GeF4 [P212121] / ML-GW (G0W0@r²SCAN) / estimated electronic band gap 10.2 eV
WNiLaKO₆ [#11], (012)-oriented surface, from the bulk band edges / ML-HSE06 / IP 6.8 eV
amorphous SiO₂/HfO₂ with a mixed-oxide dipole layer (50% V, 50% W) / ML-r2SCAN (remark: a learned potential made the glass; this method failed a lab check; the HfO2 is largely crystalline) / threshold voltage shift -0.22 V
Be₂KB₃O₇ [#15], (101̄)-oriented surface, from the bulk band edges / ML-HSE06 / IP 7.9 eV
In0.125Ga0.875As/In0.0625Ga0.9375As0.8125P0.1875 on GaAs(001) / ML-HSE06 + spin-orbit coupling (remark: this method failed a lab check) / CBO (In₀.₀₆₂₅Ga₀.₉₃₇₅As₀.₈₁₂₅P₀.₁₈₇₅ − In₀.₁₂₅Ga₀.₈₇₅As) 0.2 eV
amorphous Ge36Zn33Sn31 oxide / ML-r²SCAN+rVV10 (remark: a learned potential made the glass) / mass density (ρ) 5.5 g/cm^3
Y₁₃Lu₃O₂₄ [#5] / ML-r2SCAN / formation energy -3.9 eV atom⁻¹
GaAs/Mg₀.₁₂₅Zn₀.₈₇₅S heterostructure, strained to Zn₀.₆₈₇₅Cd₀.₃₁₂₅S (001) / ML-HSE06 + spin-orbit coupling (remark: this method failed a lab check) / CBO (Zn₀.₈₇₅Mg₀.₁₂₅S − GaAs) 0.2 eV
Sn₃Co₂Se₃ [#152] / ML-r2SCAN / electronic dielectric constant 24
GaAu₃Ce₄ [#166] / ML-r2SCAN / formation energy -0.7 eV atom⁻¹
Fe3Si on AlGaN2(0001) / ML-r²SCAN with HSE06 band edges (remark: this method failed a lab check) / n-type Schottky barrier 1.9 eV
Zn₂SnO₄(100) (Imma) [spinel (110)] with a LiC(011) (Immm) overlayer, fit 2 / ML-r²SCAN+rVV10 with HSE06 band edges / VBO (LiC − Zn₂SnO₄) -0.3 eV